So the ML-estimated direct band gap of Ga<sub>0.95</sub>In<sub>0.05</sub>As is 1.45 eV.